Output of a DFT surrogate for real and hypothetical materials

[ML-r²SCAN+D3] amorphous Sb37Ga7Te42Ge14 (remark: a learned potential made the glass): predicted E_g (without band tails) = 0.98 eV